Predictions of a model fitted to DFT (not first-principles results):

Calculations on C18K16N4O in C2/c with ML-r2SCAN+rVV10 yield a hole mass of 7.9 m_e.